Estimates, from a fitted model

KNa2PO4 (I-42m); ML-estimated lattice constant; 6.7 ångströms
entry: hexagonal Ce₃TiBi₅ (P6₃/mcm) | ML-estimated lattice parameter | 9.8 Å
Just to confirm, the room-temperature ML-estimated lattice constant a of trigonal Cs₂MnS₆ (P3̄m1) is 9.29 angstroms.